Machine-learning estimates, not calculations

surrogate r²SCAN+rVV10 run on LaSe(100) on SrTiN2(001) (remark: this method failed a lab check: work of separation) finished: work of separation = 0.6 J/m²